Surrogate-model predictions

compound	space group	case	method	result
germanium	-	Ge vacancy paired with the F_Ge substitutional defect at nearest-neighbour distance	surrogate HSE06	binding energy for F_Ge(+2) + v_Ge(-1) → F_Ge–v_Ge(+1) 3.04 eV
cubic BAs	-	Hf_B-V_B complex	ML-HSE06	binding energy (positive if they attract) (Hf_B(+1) + v_B(-1) → Hf_B–v_B(0)) 1.39 eV
silicon	-	Li interstitial immediately neighbouring substitutional Pd on the Si site	estimated HSE06	energy lowering upon pairing, Pd_Si(0) + Li_i(+1) → Pd_Si–Li_i(+1) 0.32 eV
rhombohedral LaAlO3	-	nearest-neighbor pair of Mo substituting for Al and Ga replacing a La atom	ML-predicted HSE06	binding energy (positive if they attract) (Ga_La(-2) + Mo_Al(-1) → Ga_La–Mo_Al(-3)) 0.49 eV
4H-SiC	-	chlorine substituting for carbon next to a lithium interstitial	ML-predicted HSE06	complex binding energy, Cl_C(+1) + Li_i(+1) → Cl_C–Li_i(+2) 0.86 eV
α-Al2O3	-	Fe in place of one Al atom paired with Ge at an Al site	ML-HSE06	binding energy (positive if they attract) (Fe_Al(+1) + Ge_Al(+1) → Fe_Al–Ge_Al(+2)) -0.41 eV
Hf0.5Zr0.5O2 in hafnia's polar orthorhombic form, with Hf and Zr in alternate (001) planes	-	Ge on Zr's site next to Ti on Hf's site	ML-estimated HSE06	binding energy of the complex formed via Ge_Zr(+1) + Ti_Hf(0) → Ge_Zr–Ti_Hf(+1) 0.23 eV
tungstenite (WS2)	P63/mmc	La_W-Ni_i pair	estimated HSE06	binding energy (positive if they attract) (La_W(-2) + Ni_i(0) → La_W–Ni_i(-2)) 0.44 eV
zinc-blende GaAs	-	substitutional K on the Ga site immediately neighbouring the Zn_Ga substitutional defect	estimated HSE06	charge-conserving binding energy for K_Ga(-1) + Zn_Ga(-1) → K_Ga–Zn_Ga(-2) -0.06 eV
β-Ga2O3	C2/m	Mo on Ga's site next to Re on Ga's site	surrogate HSE06	reaction energy gain for Mo_Ga(+2) + Re_Ga(+2) → Mo_Ga–Re_Ga(+4) -1.4 eV
wurtzite ZnO	P63mc	Hf_Zn-K_i pair	estimated HSE06	neutral complex dissociation energy -0.91 eV
anatase TiO2	-	V_Ti defect in the first coordination shell of the Ti vacancy	ML-estimated HSE06	binding energy for v_Ti(-4) + v_Ti(-4) → v_Ti–v_Ti(-8) -0.94 eV
wurtzite BeO	-	nearest-neighbour pair of the F-on-O substitution and Mg substituting for Be	estimated HSE06	binding energy for all-neutral constituents 0.93 eV
hexagonal BN	-	missing B atom paired with a F atom at an interstitial site	ML-HSE06	energy gain upon v_B(0) + F_i(-1) → v_B–F_i(-1) 3.28 eV
diamond	-	Mo on C's site next to O on C's site	ML-predicted HSE06	binding energy (positive if they attract) (Mo_C(0) + O_C(-1) → Mo_C–O_C(-1)) 5.75 eV
monoclinic HfO2	-	substitutional Te on the O sublattice next to a Hf vacancy	ML-predicted HSE06	complex binding energy with E_F at mid-gap 4.03 eV